Neural-network predictions (not simulated directly):

ML-DFT-r2SCAN run on KBaSiSbO6(331) slab (F-43m) finished: ionization potential = 5.20 eV
ML-DFT-r2SCAN run on Na3Y3ZrS8(01-15) slab (R-3m) finished: ionization potential = 5.51 eV